These calculated values have been blurred a little, so none is exact

approximate HSE06 run on diamond cubic Si (Fd-3m), Au on the Si sublattice as a nearest neighbour of one Cr atom in an interstitial position finished: binding energy (positive if they attract) (Au_Si(-1) + Cr_i(+1) → Au_Si–Cr_i(0)) = 1.38 eV